Values estimated by a neural network for real and hypothetical materials

Co6OF11 in Amm2, at 300 K by ML-r2SCAN+U => four phonon percent of heat carrying phonons scattering 12.1
Ga2BaO4 in P63 by ML-r2SCAN shifted to the HSE06 gap => Abbe number 42.6